Estimated by a model fitted to DFT

Q: What does ML-r2SCAN+rVV10 give for monoclinic Pd5B2(100) on top of cubic GaAs(110) (remark: this method failed a lab check: work of separation)?
A: The work of separation W_sep is 1.75 J/m^2.

Task: estimate the ML-r2SCAN+rVV10 result for trigonal Ni2In3(01-11) on top of cubic ZrN(100).
Answer: work of separation W_sep 1.55 J/m^2

Q: What does ML-r2SCAN+rVV10 give for P4/mbm Nb3Si2(100) on I4/m Ti5Te4(110)?
A: The work of separation W_sep is 1.8 J/m^2.

Q: What does ML-r2SCAN+rVV10 give for body-centered cubic K(100) on top of cementite-type Cr3C(011)?
A: The work of separation W_sep is 0.97 J/m^2.

Task: estimate the ML-r2SCAN+rVV10 result for a Cu(001) coating on NiSi(210) (MnP type) (remark: this method has passed no lab check, and failed one on pairs that react).
Answer: work of separation W_sep 3.04 J/m^2

Task: estimate the ML-r2SCAN+rVV10 result for P63/mmc Tc(10-10) on Pnma Ru4Si3(001).
Answer: work of separation W_sep 4.35 J/m^2

Task: estimate the ML-r2SCAN+rVV10 result for Im-3m Ta(110) on P63/mmc Cr2AlC(10-10).
Answer: work of separation W_sep 3.53 J/m^2

Q: What does ML-r2SCAN+rVV10 give for Cu(001) on MoSi-ended Mo3Si(001) (A15 structure) (remark: this method has passed no lab check, and failed one on pairs that react)?
A: The work of separation W_sep is 3.4 J/m^2.